Rough figures, taken from calculations and perturbed at random

* bixbyite Y2O3, Si on Y's site next to Zr on Y's site: approximate HSE06 transition level for -1/-2 relative to the VBM 5.5 eV
* α-Al2O3, C_O-C_O complex: approximate HSE06 (remark: a level of C_O–C_O may be missing) binding energy for C_O(0) + C_O(+1) → C_O–C_O(+1) 5.35 eV
* SiC (F-43m), interstitial N diffusion, 3C, charge 0, unpaired electrons: 1: approximate HSE06 diffusion barrier (in all three dimensions) 2.43 eV
* wurtzite GaN (P63mc), substitutional B on the Ga site immediately neighbouring Sc on the Ga sublattice: approximate HSE06 binding energy of the complex formed via B_Ga(+1) + Sc_Ga(0) → B_Ga–Sc_Ga(+1) 0.86 eV
* wurtzite AlN (P63mc), nearest-neighbour configuration of one Zr atom in place of a host Al atom and the N vacancy: approximate HSE06 charge-conserving binding energy for Zr_Al(+1) + v_N(+2) → Zr_Al–v_N(+3) -0.61 eV
* monoclinic HfO2, diffusing As interstitials in the +3 charge state: approximate r2SCAN migration enthalpy (along [1 0 1]) 2.87 eV
* zinc-blende GaP (F-43m), oxygen in place of one phosphorus atom beside magnesium substituting for gallium: approximate HSE06 neutral complex dissociation energy 3.02 eV
* β-Ga2O3, In in place of one Ga atom paired with Zr at a Ga site: approximate HSE06 binding energy for all-neutral constituents 0.06 eV
* AlAs (F-43m), interstitial beryllium diffusion, zinc-blende, charge +2: approximate r2SCAN long-range migration barrier (in all three dimensions) 0.89 eV
* zinc-blende GaAs, O on As's site next to a vacancy of As: approximate HSE06 (remark: the host may rearrange around O_As–v_As(+2); O_As–v_As can rearrange into a lower defect; v_As can rearrange into a lower defect) equilibrium binding energy at the valence band's top 0.4 eV
* silicon, antimony atom occupying a silicon site beside sulfur at a silicon site: approximate HSE06 neutral binding energy 1.22 eV
* tetragonal SrTiO3, Al_Ti-Nb_Ti pair: approximate HSE06 (remark: sensitive to the host's soft mode; the perfect host can distort, which the reference lacks) pair binding energy for a Fermi level at the conduction band's bottom 0.16 eV
* Hf0.5Zr0.5O2 in hafnia's polar orthorhombic form, with Hf and Zr in alternate (001) planes, F occupying one O site next to interstitial O: approximate HSE06 (remark: the host may rearrange around F_O–O_i(-3)) binding energy (Fermi level at the conduction band's bottom) 1.14 eV
* zinc-blende CdTe, nearest-neighbor pair of a vacancy on the Cd site and Br at a Te site: approximate HSE06 location of ε(+1/-1) above the valence band edge 0.31 eV
* SiO2 (P3221), interstitially diffusing Ag with charge 0, α-quartz, unpaired electrons: 1: approximate r2SCAN (remark: The lowest form's or the saddle's largest moves, in the smaller cell and then in HSE06, add up to over 0.8 Å, so HSE06's value is less sure) migration enthalpy (along [0 0 1]) 0.03 eV
* BN (F-43m), Mo(i)(+2), zinc-blende: approximate r2SCAN rate-limiting migration barrier (in all three dimensions) 1.54 eV
* cubic InP (F-43m), N on P's site next to O on P's site: approximate HSE06 transition level below conduction band (+1/0) 0.32 eV
* tetragonal rutile SnO2, Mg in place of one Sn atom: approximate HSE06 thermodynamic charge transition level (-1/-2) from the valence band 1.14 eV
* 2H-WSe2 (P63/mmc), 1NN complex of a vacant W site with Cl at a site normally held by Se: approximate HSE06 transition level above valence band (-1/-2) 0.54 eV
* wurtzite BeO (P63mc), B on Be's site next to B on Be's site: approximate HSE06 thermodynamic -1/-2 level above the valence band 7.84 eV
* A-La2O3, Ge_La substitutional defect next to the Zr_La substitutional defect: approximate HSE06 (remark: Ge_La–Zr_La(0) has rearranged away from the named sites; the host may rearrange around Ge_La–Zr_La(0)) reaction energy gain for Ge_La(-1) + Zr_La(+1) → Ge_La–Zr_La(0) 0.41 eV
* ZrO2 (P21/c), interstitial Ar atom with charge 0, monoclinic: approximate r2SCAN activation energy for migration (within the (1 0 0) plane) 1.86 eV
* zircon-type ZrSiO4, Al on Si's site next to interstitial H: approximate HSE06 binding energy in the neutral charge state 5.87 eV
* HfSiO4 (I41/amd), 0 state of He interstitial, zircon-type: approximate HSE06 migration barrier (along [0 0 1]) 0.12 eV